crystal; space group; functional; remark; result
In0.25Al0.75As/InAs0.0625P0.9375 on GaP(110); -; ML-HSE06 + SOC; this method failed a lab check; hole barrier from the first layer into the second -0.06 eV
Ba2SrCaSb2O; Immm; ML-r2SCAN and r2SCAN+rVV10; -; electronic permittivity 7.88
MnFe3Ga2; C2/c; ML-DFT (r2SCAN); -; plasma frequency 4.06 eV
Sb(0001) on CuAlO2(01−12) (delafossite structure); -; ML-r2SCAN+rVV10 with HSE06 band edges; -; electron barrier 1.86 eV